{"compound": "Mn3Sn", "space_group": "Cmcm", "method": "ML-r2SCAN", "ħω_p [eV]": 2.81}